Calculated results with some random noise added

When migration of the As_Te–V_Te pair in zinc telluride in F-43m (zinc-blende, charge state +1) is calculated with approximate HSE, the migration barrier in all three dimensions is 2.05 eV.
When Ge on Al's site next to Ti on Al's site in α-Al2O3 in R-3c is calculated with approximate HSE, the E_bind for Ge_Al[-] + Ti_Al[0] -> (Ge_Al–Ti_Al)[-] (positive if bound) is 0.72 eV.